cubic LaTe (100) deposited on orthorhombic Rb2PtS2 (011), fit 2 was studied in ML-r²SCAN+rVV10 (remark: this method failed a lab check), where its work of separation W_sep equals 0.41 J m⁻².
hexagonal Ti5Si3 (10-10) deposited on trigonal BaZnO2 (10-10) was studied in ML-r²SCAN+rVV10 (remark: this method failed a lab check), where its work of separation W_sep equals 3.13 J m⁻².
Within ML-r²SCAN+rVV10, tetragonal NbTe4 (111) deposited on rhombohedral Ga2O3 (0001) (remark: this method failed a lab check) is found to have a work of separation W_sep of 0.51 J m⁻².
I4/m Nb5Se4(110) on Ia-3 La2O3(110) was studied in ML-r²SCAN+rVV10 (remark: this method failed a lab check), where its work of separation W_sep equals 0.98 J m⁻².
Within ML-r²SCAN+rVV10, cubic Pt (100) deposited on hexagonal Na3As (0001) (remark: this method failed a lab check) is found to have a work of separation W_sep of 1.83 J m⁻².
cubic ZnS (110) deposited on cubic CrN (100) was studied in ML-r²SCAN+rVV10 (remark: this method failed a lab check), where its work of separation W_sep equals 0.68 J m⁻².
hexagonal Mg (0001) deposited on cubic GaP (110) was studied in ML-r²SCAN+rVV10 (remark: this method failed a lab check), where its work of separation W_sep equals 1.08 J m⁻².
cubic SrMnO3 (100) deposited on orthorhombic Ta3N5 (110) was studied in ML-r²SCAN+rVV10 (remark: this method failed a lab check), where its work of separation W_sep equals 2.36 J m⁻².
P63mc ZnO(10-10) on F-43m SiC(110) was studied in ML-r²SCAN+rVV10 (remark: this method failed a lab check), where its work of separation W_sep equals 2.86 J m⁻².
Within ML-r²SCAN+rVV10, rhombohedral Pt3Te4 (0001) deposited on monoclinic CuAl (001) (remark: this method failed a lab check) is found to have a work of separation W_sep of 1.32 J m⁻².
trigonal La2O2S (0001) deposited on cubic NdZn (110) was studied in ML-r²SCAN+rVV10 (remark: this method failed a lab check), where its work of separation W_sep equals 1.37 J m⁻².
Within ML-r²SCAN+rVV10, hexagonal Tl (10-10) deposited on rhombohedral MoS2 (0001) (remark: this method failed a lab check) is found to have a work of separation W_sep of 0.45 J m⁻².
P-3m1 BaMg2Sb2(0001) on P4mm BaTiO3(110), fit 2 was studied in ML-r²SCAN+rVV10 (remark: this method failed a lab check), where its work of separation W_sep equals 0.98 J m⁻².
trigonal Tm2O2S (01-11) deposited on tetragonal Bi2OS2 (001) was studied in ML-r²SCAN+rVV10 (remark: this method failed a lab check), where its work of separation W_sep equals 0.66 J m⁻².
monoclinic Pt5Se4 (001) deposited on tetragonal HfSiS (001) was studied in ML-r²SCAN+rVV10 (remark: this method failed a lab check), where its work of separation W_sep equals 0.54 J m⁻².
Within ML-r²SCAN+rVV10, cubic BaZrO3 (100) deposited on orthorhombic GeAsSe (001) (remark: this method failed a lab check) is found to have a work of separation W_sep of 0.46 J m⁻².